These calculated values have been blurred a little, so none is exact.

Here the binding energy (positive if they attract) (between neutral defects) for germanium replacing aluminum next to hydrogen at an interstitial site in corundum (Al2O3) is given by approximate HSE06 as 2.4 eV.
Next is tin replacing hafnium next to nitrogen at an interstitial site in monoclinic HfO2 (P21/c, monoclinic) (remark: N_i can rearrange into a lower defect), where approximate HSE06 puts the binding energy (positive if they attract) (between neutral defects) at -0.19 eV.
This section concerns silicon replacing zinc next to silicon replacing zinc in wurtzite ZnO (P63mc, hexagonal) (remark: Si_Zn–Si_Zn(+4) may not be converged), whose binding energy (positive if they attract) (between neutral defects) in approximate HSE06 is about -2.05 eV.
Approximate HSE06 | Nb on W's site next to interstitial H in 2H-WS2 (P63/mmc) | binding energy (positive if they attract) (between neutral defects) | 1.7 eV
Turning to a molybdenum–sulfur divacancy in 2H-MoS2, the approximate HSE06 binding energy (positive if they attract) (between neutral defects) amounts to about 1.80 eV.
Approximate HSE06 puts the binding energy (positive if they attract) (between neutral defects) for C on N's site next to interstitial H in Si2N2O (Cmc21) at about 4.0 eV.
For the binding energy (positive if they attract) (between neutral defects) for aluminum replacing titanium next to niobium replacing titanium in rutile TiO2 (P42/mnm, tetragonal) (remark: sensitive to the host's soft mode), the approximate HSE06 value is 2.69 eV.
The table lists the approximate HSE06 binding energy (positive if they attract) (between neutral defects) for silicon replacing gallium next to a native oxygen interstitial in β-Ga2O3 as about 1.37 eV.
Note that the approximate HSE06 binding energy (positive if they attract) (between neutral defects) for Hf on Y's site next to N on O's site in cubic Y2O3 (Ia-3) is 3.76 eV.
Modelling fluorine replacing oxygen next to a vacancy on the titanium sublattice in rutile TiO2 (remark: sensitive to the host's soft mode; the host may rearrange around F_O–v_Ti(0); F_O–v_Ti can rearrange into a lower defect; the host may rearrange around v_Ti(0)) with approximate HSE06, one finds that the binding energy (positive if they attract) (between neutral defects) is 2.52 eV.
Within approximate HSE06, the binding energy (positive if they attract) (between neutral defects) for a substitutional sulfur atom next to a substitutional selenium atom in diamond cubic Si comes to about 2.47 eV.
Based on approximate HSE06, the binding energy (positive if they attract) (between neutral defects) for carbon replacing oxygen next to zirconium replacing aluminum in sapphire (Al2O3) is estimated at about 3.20 eV.
What does approximate HSE06 give for the binding energy (positive if they attract) (between neutral defects) of calcium replacing gallium next to a vacancy on the oxygen sublattice in monoclinic Ga2O3? 2.65 eV.
In the case of vanadium (V, which isn't a vacancy) on Si's site next to interstitial C in 4H-SiC (P63mc), the binding energy (positive if they attract) (between neutral defects) from approximate HSE06 is about 1.73 eV.
Note on fluorine replacing oxygen next to hydrogen at an interstitial site in ZrSiO4 (I41/amd, tetragonal): binding energy (positive if they attract) (between neutral defects) with approximate HSE06 is 3.3 eV.
The entry for aluminum replacing zinc next to a native oxygen interstitial in ZnGaInO4 (P2/m, monoclinic, ordered alloy) records the approximate HSE06 binding energy (positive if they attract) (between neutral defects) as 1.0 eV.
The approximate HSE06 number for the binding energy (positive if they attract) (between neutral defects) of oxygen replacing sulfur next to a vacancy on the tungsten sublattice in 2H-WS2 is about 0.56 eV.
The binding energy (positive if they attract) (between neutral defects) for N on B's site next to O on N's site in h-BN (P63/mmc), according to approximate HSE06, is 4.01 eV.
